Surrogate-model predictions

Compound	Space group	System	Functional	Result
HfO2	P21/c	As migration by the vacancy mechanism, monoclinic, on O's site, paired with a vacancy of O, charge -1	ML-HSE06	rate-limiting migration barrier 3.36 eV
4H-carborundum	-	vacancy-mediated vanadium diffusion on the silicon sublattice, 1- charge state	ML-estimated r²SCAN	migration barrier 4.35 eV